Estimates, from a fitted model

Columns: ML-estimated band-gap energy [eV]; ML-estimated thermal conductivity κ [W/(m K)]; ML-estimated Debye temperature [kelvin]; ML-estimated highest phonon frequency [cm-1]; ML-estimated bulk modulus B [GPa]
Lu4Se3N2 is 2.08, 3.7, 244, 469, 78
AgHgSeCl is 2.18, 0.31, 114, 269, 25.3
BBrO is 6.35, 4.6, 199, 1646, 11.6
Gd₄Zr(SeO)₄ is 1.26, 1.6, 288, 522, 91
ZrS₂.₉₇O₀.₀₃ (space group P2₁/m) is 2.06, 4.7, 300, 559, 46.1
Cs₄Si(PTe₃)₄ (space group Pca2₁) is 1.29, 0.48, 113, 532, 12.3
Sr3Sb3.9Ga0.1S9 is 1.75, 0.8, 225, 351, 31.3
calcium ytterbium nickel oxide (Ca₀.₉Yb₁.₁NiO₄) is 1.94, 3.5, 413, 653, 146
silver gallium indium telluride (AgGa₀.₁In₀.₉Te₂) is 1.02, 1.3, 159, 186, 35.7
indium gallium phosphide (In₀.₇Ga₀.₃P) is 1.71, 16, 335, 352, 73
K₂Bi₃Cu₀.₂Ag₀.₈Se₆ is 0.72, 0.43, 171, 181, 34.9
B₃SbO₇ is 4.96, 6.6, 520, 1515, 70
Ca₀.₄Sr₀.₆Mg₂AlN₃ is 3.50, 3.2, 604, 756, 117
Sr₀.₇₇Ge₀.₂₃Se is 2.20, 1.3, 244, 185, 45.1
Na0.9K0.1InO2 is 3.91, 5.2, 452, 514, 101
Mn2Te2Cl2O5 is 3.37, 1.3, 260, 650, 41.2
rubidium gallium nitride (Rb₃GaN₂) is 1.40, 1.7, 196, 606, 33.9
Sr₂Y₃TaAg₁₂O₁₅ is 2.29, 0.77, 263, 653, 94
silver sulfide (AgS₃) is 2.32, 0.77, 195, 502, 22.8
aluminum mercury cadmium sulfide (Al₂Hg₀.₃Cd₀.₇S₄) is 3.48, 1.5, 291, 467, 45.8
Sr₃SiHgGeS₈ is 2.99, 0.62, 253, 558, 46.0
Gd₂YSbO₇ is 4.87, 1.6, 470, 779, 163
vanadium zinc tin oxide (V₂ZnSn₂O₁₀) is 2.77, 3.6, 452, 907, 121
BaNa₂As₃Al₂Se₃ is 1.83, 0.8, 227, 415, 31.7